Calculated results with some random noise added

1. 4H-SiC [P63mc], P on C's site next to P on Si's site: approximate HSE06 complex binding energy ((P_{C}-P_{Si})^•• from P_{C}^• + P_{Si}^•, positive = bound) -0.53 eV
2. c-In2O3, nearest-neighbor Si_{In}–Mg_{In} pair: approximate HSE06 (remark: the host may rearrange around Mg_In–Si_In(+2); the host may rearrange around Mg_In(+1)) complex binding energy ((Mg_{In}-Si_{In})^•• from Mg_{In}^• + Si_{In}^•, positive = bound) 0.12 eV
3. alpha-Al2O3 [R-3c], N on O's site next to interstitial Cu: approximate HSE06 (remark: N_O–Cu_i(+5) may not be converged) complex binding energy ((N_{O}-Cu_{i})^••••• from N_{O}^••• + Cu_{i}^••, positive = bound) -1.86 eV
4. diamond cubic Si [Fd-3m], nearest-neighbor Cl_{i}–Ge_{Si} pair: approximate HSE06 complex binding energy (n-type limit, EF = Ec, positive = bound) 0.2 eV
5. baddeleyite-type HfO2, nearest-neighbor H_{i}–Mg_{Hf} pair: approximate HSE06 (remark: the host may rearrange around Mg_Hf–H_i(+1)) complex binding energy ((Mg_{Hf}-H_{i})^• from Mg_{Hf}^× + H_{i}^•, positive = bound) 0.25 eV
6. HfZrO4 [Pc], nearest-neighbor Y_{Hf}–N_{O} pair, compositionally ordered alloy: approximate HSE06 complex binding energy (neutral pair from neutral constituents, positive = bound) 1.13 eV
7. wurtzite GaN [P63mc], C on N's site next to In on Ga's site: approximate HSE06 complex binding energy (n-type limit, EF = Ec, positive = bound) -0.54 eV